Estimated by a model fitted to DFT

estimated r2SCAN+rVV10 predicts that cubic Ca(110) on a cubic Pt(100) substrate has a work per unit area to separate the interface into two free surfaces of 3.96 J m⁻².